ML estimates for possibly hypothetical materials (not first-principles results)

Calculations on an In0.625Al0.375As0.9375Sb0.0625/In0.625Ga0.375As0.5Sb0.5 heterostructure (substrate: InP(001)) with ML-HSE06+SOC (remark: this method failed a lab check) yield a conduction band step from In0.625Al0.375As0.9375Sb0.0625 to In0.625Ga0.375As0.5Sb0.5 of -0.08 eV.
With ML-r²SCAN+rVV10, we obtain for the interchange of one As atom and one Te atom in AsTe [P-3m1, no. 164] (charge: 0) an energy cost of swapping two nearby atoms of 0.31 eV.